Machine-learning estimates, not calculations

ML-r²SCAN+rVV10 run on film of TaO₂(100) on MoP(101̄1) finished: work of separation = 1.79 J/m²
ML-r²SCAN+rVV10 run on film of Ir(110) on Co₂MnSi(211) finished: work of separation = 5.57 J/m²
ML-r²SCAN+rVV10 run on Im-3m V(100) on Pa-3 PdAs2(111) finished: work of separation = 3.84 J/m²
ML-r²SCAN+rVV10 run on film of Ti₃Al(101̄0) on NiSi₂(110) finished: work of separation = 3.42 J/m²
ML-r²SCAN+rVV10 run on film of HfGe₂(001) on AuZn(100) finished: work of separation = 2.21 J/m²
ML-r²SCAN+rVV10 run on film of ErMg(110) on Mo₂B(001) finished: work of separation = 3.47 J/m²
ML-r²SCAN+rVV10 run on film of ErSb(100) on AuSn(101̄0) finished: work of separation = 1.03 J/m²
ML-r²SCAN+rVV10 run on film of FeAl₆(001) on BaZnF₄(010) (remark: this method failed a lab check: work of separation) finished: work of separation = 0.6 J/m²
ML-r²SCAN+rVV10 run on film of ZrH₂(101) on LiZn(100) finished: work of separation = 1.74 J/m²
ML-r²SCAN+rVV10 run on I4/mcm Hf2Si(001) on Pm-3m SrHg(100) finished: work of separation = 2.41 J/m²
ML-r²SCAN+rVV10 run on film of PtF₄(100) on K₂SO₄(100) finished: work of separation = 1.05 J/m²
ML-r²SCAN+rVV10 run on IrO₂(101)/Be(0001) interface (remark: this method has passed no lab check, and failed one on pairs that react) finished: work of separation = 4.66 J/m²